ML-r2SCAN+rVV10 predicts that amorphous Ba52Hf48 oxide (remark: a learned potential made the glass) has a Young modulus of 63 GPa.
ML-r2SCAN+rVV10 gives a-Ta–Si–Hf–O (14 at.% Ta, 12.1 at.% Si, 5 at.% Hf and 69 at.% O) (remark: a learned potential made the glass) a Young modulus of 79 GPa.
ML-r2SCAN+rVV10 gives a-Si–Ti–O (21.7 at.% Si, 11.7 at.% Ti and 66.7 at.% O) (remark: a learned potential made the glass) a Young modulus of 65 GPa.
ML-r2SCAN+rVV10 predicts that a-Sn–Si–In–O (24.1 at.% Sn, 6.4 at.% Si, 3.4 at.% In and 66.1 at.% O) (remark: a learned potential made the glass) has a Young modulus of 109 GPa.
ML-r2SCAN+rVV10 predicts that a-Si–Mg–Al–O (31.1 at.% Si, 2.1 at.% Mg, 1 at.% Al and 65.8 at.% O) (remark: a learned potential made the glass) has a Young modulus of 71 GPa.
ML-r2SCAN+rVV10 gives amorphous Al48Zr30Ta22 oxide (remark: a learned potential made the glass) a Young modulus of 133 GPa.
ML-r2SCAN+rVV10 gives amorphous Fe73B27 oxide (remark: a learned potential made the glass) a Young modulus of 82 GPa.
ML-r2SCAN+rVV10 predicts that amorphous Cr88Ti12 oxide (remark: a learned potential made the glass) has a Young modulus of 45 GPa.
ML-r2SCAN+rVV10 gives a-Te–B–Mg–Si–O–N (20.5 at.% Te, 9.9 at.% B, 2.9 at.% Mg, 3.3 at.% Si, 59.6 at.% O and 3.8 at.% N) (remark: a learned potential made the glass) a Young modulus of 48 GPa.
ML-DFT (r2SCAN) predicts that melt-quenched amorphous B28Co61P11 (remark: a learned potential made the glass; the modulus is about 15% above a fully relaxed glass's) has a Young modulus of 200 GPa.
ML-r2SCAN+rVV10 gives a-GaSe (atomic ratio Ga:Se = 26:74) (remark: a learned potential made the glass) a Young modulus of 22 GPa.
ML-r2SCAN+rVV10 predicts that a-Sn–Ga–Zn–O (23.9 at.% Sn, 9.3 at.% Ga, 2.5 at.% Zn and 64.3 at.% O) (remark: a learned potential made the glass) has a Young modulus of 129 GPa.